Surrogate-model predictions

Within estimated HSE06, a Cl atom at an interstitial site next to an extra, interstitial O atom in silicon is found to have an energy lowering upon pairing, Cl_i(+1) + O_i(0) → Cl_i–O_i(+1) of 0.72 eV.
Al_int with charge +1 in SrTiO3 (tetragonal) was studied in surrogate r2SCAN, where its migration barrier equals 1.24 eV.
Within ML-HSE06, the first-neighbour pair formed by an interstitial N atom and C substituting for O in α-SnO in P4/nmm is found to have a pair binding energy for a Fermi level at the valence band's top of 2.01 eV.
The Ca_Zr-Fe_i complex in monoclinic ZrO2 in P21/c was studied in surrogate HSE06 (remark: shallow levels aren't counted), where its transition level below conduction band (0/-1) equals 2.45 eV.
Vacancy-mediated P_Ag (V_Ag partner) in fcc Ag was studied in surrogate r2SCAN, where its energy barrier for diffusion (excluding formation) equals 0.54 eV.
Co at an interstitial site next to the Y_Ga substitutional defect in wurtzite GaN was studied in surrogate HSE06, where its binding energy of the +1 complex equals 0.23 eV.
Within ML-predicted r2SCAN, the Sn_Zn-V_Zn pair in charge state 0 in ZnTe in F-43m (zinc-blende) is found to have a migration barrier of 1.54 eV.
A complex of W replacing a Be atom and Zr substituting for Be in wurtzite BeO was studied in surrogate HSE06 (remark: shallow levels aren't counted), where its +5/+4 level, VBM-referenced equals 1.02 eV.